Predictions of a model fitted to DFT for real and hypothetical materials (not first-principles results)

Formula  Functional  Remark  Electron barrier from the first layer into the second [eV]
junction between MgTe₀.₀₆₂₅S₀.₉₃₇₅ and Ga₀.₆₈₇₅In₀.₃₁₂₅P on a (001) AlAs₀.₁₈₇₅P₀.₈₁₂₅ substrate  ML-HSE06 + spin-orbit coupling  this method failed a lab check  -0.10
junction between Ge and Si₀.₃₄₃₇₅Ge₀.₆₂₅Sn₀.₀₃₁₂₅ on a (001) In₀.₃₇₅Al₀.₆₂₅As substrate  ML-HSE06 + spin-orbit coupling  this method failed a lab check  -0.01
junction between CdTe₀.₉₃₇₅Se₀.₀₆₂₅ and CdTe on a (110) CdTe substrate  ML-HSE06 + spin-orbit coupling  this method failed a lab check  0.10
junction between Hg₀.₄₃₇₅Zn₀.₁₈₇₅Mg₀.₃₇₅S and Zn₀.₈₇₅Hg₀.₁₂₅Se on a (001) InP substrate  ML-HSE06 + spin-orbit coupling  this method failed a lab check  0.35
junction between Ga₀.₈₁₂₅In₀.₁₈₇₅As and AlAs on a (001) GaAs₀.₉₃₇₅P₀.₀₆₂₅ substrate  ML-HSE06 + spin-orbit coupling  this method failed a lab check  0.26
junction between Cd₀.₅Zn₀.₅Se and InP on a (001) InP substrate  ML-HSE06 + spin-orbit coupling  this method failed a lab check  0.03
Ge/Al0.25Ga0.75P0.6875Sb0.3125 on GaP(001)  ML-HSE06 + spin-orbit coupling  this method failed a lab check  -0.10
junction between AlSb and In₀.₁₈₇₅Al₀.₈₁₂₅As₀.₁₂₅Sb₀.₈₇₅ on a (110) AlAs₀.₁₈₇₅Sb₀.₈₁₂₅ substrate  ML-HSE06 + spin-orbit coupling  this method failed a lab check  0.00
junction between Zn₀.₈₇₅Cd₀.₁₂₅O and In₀.₁₈₇₅Al₀.₁₈₇₅Ga₀.₆₂₅N on a (0001) AlN substrate  ML-HSE06 + spin-orbit coupling  this method failed a lab check  0.39
junction between Cd₀.₇₅Zn₀.₂₅Se and GaSb on a (001) InAs substrate  ML-HSE06 + spin-orbit coupling  this method failed a lab check  0.58
In0.5Ga0.5As/In0.6875Ga0.3125As0.8125P0.1875 on InAs0.0625P0.9375(001)  ML-HSE06 + spin-orbit coupling  this method failed a lab check  -0.02
junction between GaSb₀.₃₇₅As₀.₆₂₅ and Ga₀.₉₃₇₅In₀.₀₆₂₅Sb on a (001) Al₀.₈₁₂₅Ga₀.₁₈₇₅Sb substrate  ML-HSE06 + spin-orbit coupling  this method failed a lab check  0.50
junction between GaSb₀.₄₃₇₅As₀.₅₆₂₅ and Hg₀.₁₂₅Zn₀.₂₅Cd₀.₃₁₂₅Mg₀.₃₁₂₅Se on a (001) InP substrate  ML-HSE06 + spin-orbit coupling  this method failed a lab check  -0.19
ZnTe/InAs0.5P0.5 on AlSb(001)  ML-HSE06 + spin-orbit coupling  this method failed a lab check  -1.33
junction between Ga₀.₁₈₇₅In₀.₈₁₂₅P and AlP₀.₃₁₂₅As₀.₆₈₇₅ on a (001) InP substrate  ML-HSE06 + spin-orbit coupling  this method failed a lab check  0.15
junction between Ga₀.₈₁₂₅Al₀.₁₈₇₅As and AlP₀.₈₇₅As₀.₁₂₅ on a (001) GaAs substrate  ML-HSE06 + spin-orbit coupling  this method failed a lab check  -0.42
junction between AlSb and Al₀.₇₅Ga₀.₂₅As₀.₅₆₂₅P₀.₄₃₇₅ on a (001) In₀.₇₅Al₀.₂₅As substrate  ML-HSE06 + spin-orbit coupling  this method failed a lab check  -0.56
junction between Ga₀.₆₈₇₅In₀.₃₁₂₅As and Al₀.₄₃₇₅In₀.₅₆₂₅P on a (001) GaAs substrate  ML-HSE06 + spin-orbit coupling  this method failed a lab check  0.51
In0.5625Al0.25Ga0.1875As/InAs0.375P0.625 on Al0.5Ga0.5Sb(001)  ML-HSE06 + spin-orbit coupling  this method failed a lab check  -0.02
junction between MgSe₀.₈₇₅S₀.₁₂₅ and AlSb on a (001) InAs substrate  ML-HSE06 + spin-orbit coupling  this method failed a lab check  0.33
junction between Ge and Si₀.₇₅Ge₀.₁₂₅Sn₀.₁₂₅ on a (001) Si₀.₅₉Ge₀.₄₁ substrate  ML-HSE06 + spin-orbit coupling  this method failed a lab check  -0.36
In0.1875Ga0.8125P/In0.1875Ga0.8125As0.625P0.375 on GaAs(001)  ML-HSE06 + spin-orbit coupling  this method failed a lab check  -0.18
junction between In₀.₁₂₅Ga₀.₈₇₅As₀.₂₅Sb₀.₇₅ and AlSb on a (110) GaSb substrate  ML-HSE06 + spin-orbit coupling  this method failed a lab check  0.81
junction between Ge₀.₇₁₈₇₅Si₀.₂₈₁₂₅ and ZnSe₀.₃₇₅S₀.₆₂₅ on a (110) Ge substrate  ML-HSE06 + spin-orbit coupling  this method failed a lab check  -0.02
junction between InP₀.₇₅As₀.₂₅ and Al₀.₄₃₇₅In₀.₅₆₂₅As on a (001) GaAs substrate  ML-HSE06 + spin-orbit coupling  this method failed a lab check  0.32
Al0.3125Ga0.6875As0.3125Sb0.6875/Hg0.625Mg0.375Se on GaSb(001)  ML-HSE06 + spin-orbit coupling  this method failed a lab check  -0.87
junction between Al₀.₄₃₇₅In₀.₅₆₂₅As and MgSe on a (001) CdSe₀.₅Te₀.₅ substrate  ML-HSE06 + spin-orbit coupling  this method failed a lab check  0.79
Ge0.875Sn0.125/GaAs on In0.1875Ga0.8125P(001)  ML-HSE06 + spin-orbit coupling  this method failed a lab check  0.30
In0.75Al0.25P/GaAs0.125P0.875 on In0.3125Ga0.6875As(001)  ML-HSE06 + spin-orbit coupling  this method failed a lab check  -0.23
junction between GaAs and GaSb₀.₀₆₂₅As₀.₉₃₇₅ on a (001) GaAs substrate  ML-HSE06 + spin-orbit coupling  this method failed a lab check  -0.05
GaAs0.9375Sb0.0625/In0.0625Ga0.9375As0.5625Sb0.4375 on InP(001)  ML-HSE06 + spin-orbit coupling  this method failed a lab check  0.21
junction between Al₀.₈₁₂₅In₀.₁₈₇₅As and Al₀.₂₅In₀.₇₅P on a (001) GaSb substrate  ML-HSE06 + spin-orbit coupling  this method failed a lab check  -0.13